Surrogate-model predictions

At the ML-estimated r2SCAN level, interstitial Pt with charge +1 in hafnon, HfSiO4 shows an energy barrier for diffusion (excluding formation) of 0.8 eV.

According to ML-estimated HSE06, diffusing Cr interstitials carrying total charge +2 in MgO in Fm-3m (rock-salt) has a long-range migration barrier of 0.69 eV.

At the ML-estimated HSE06 level, the N_Si-V_Si pair, q = -1 in 4H-SiC shows a migration enthalpy of 6.72 eV.

According to ML-r2SCAN, vacancy-mediated Re diffusion in Ir in Fm-3m (fcc, on Ir's site, paired with a vacancy of Ir) has a diffusion barrier of 2.64 eV.

According to ML-estimated r2SCAN, He in interstitial configuration [0] in CdTe in F-43m (zinc-blende) has an activation energy for migration of 0.56 eV.

According to estimated r2SCAN, interstitial As in charge state +5 in Sc2O3 (bixbyite) has a migration barrier of 2.11 eV.

According to estimated DFT-r2SCAN, interstitial vanadium diffusion in α-quartz GeO2 (+3 charge state) has a migration barrier of 0.9 eV.

According to ML-estimated r2SCAN, P substituting Ga and migrating via a Ga vacancy in charge state +1 in zinc-blende GaSb has a kinetic barrier to long-range diffusion of 1.92 eV.

At the ML-estimated r2SCAN level, the interstitial Zr atom in the +2 charge state in InP (zinc-blende) shows a hopping barrier for long-range diffusion of 1.49 eV.

At the ML-estimated HSE06 level, interstitial Si atoms carrying total charge 0 in bulk 2H-WSe2 shows a diffusion barrier of 0.98 eV.

At the ML-predicted r2SCAN level, Lu_i in charge state +1 in In0.5Ga0.5As, with In and Ga in alternate (001) planes (the real alloy is mostly random) shows an activation energy for migration of 1.04 eV.

According to ML-predicted HSE06, the interstitial Ta atom with charge +3 in Cu2O in Pn-3m (cuprite) has a migration energy of 1.02 eV.